ML estimates for known or invented materials (not calculations):

[ML-r2SCAN meta-GGA] InAl3N4 (No. 8), (2 0 -1) surface plane, from the bulk band edges: ionization energy = 5.6 eV
[ML-r2SCAN meta-GGA] MgNiCo3O8 (No. 166), (10-110) surface plane, from the bulk band edges: ionization energy = 6.4 eV
[ML-HSE06 hybrid DFT] InTe (P63/mmc), (0001) surface, from the bulk band edges: ionization energy = 5.1 eV
[ML-HSE06 hybrid DFT] KNa2FeO3 (No. 62), (1 1 0) surface plane, from the bulk band edges: ionization energy = 4.2 eV
[ML-r2SCAN+U] lithium iron(II) chloride (Li2FeCl4) (No. 65), (2 0 1) surface plane, from the bulk band edges: ionization energy = 6.3 eV
[ML-r2SCAN meta-GGA] Li3AgS2 (No. 72), (1 2 1) surface plane, from the bulk band edges: ionization energy = 4.7 eV
[ML-r2SCAN meta-GGA] Sm2HgO4 (No. 12), (1 0 0) surface plane, from the bulk band edges (remark: 4f levels left out): ionization energy = 6.2 eV
[ML-r2SCAN+U] Li3Mg2UO6 (No. 12), (1 1 1) surface plane, from the bulk band edges: ionization energy = 4.3 eV
[ML-r2SCAN meta-GGA] Sr2BiVO6 (No. 36), (3 1 0) surface plane, from the bulk band edges: ionization energy = 5.2 eV
[ML-r2SCAN+rVV10] MoO(TeO4)2 (No. 14), (1 0 0) surface plane, from the bulk band edges: ionization energy = 9.6 eV
[ML-HSE06 hybrid DFT] Ca2SCl2 (R-3m), (10-17) surface, from the bulk band edges: ionization energy = 6.8 eV
[ML-r2SCAN+U] ZrTa3SnO11 (No. 164), (01-11) surface plane, from the bulk band edges: ionization energy = 6.2 eV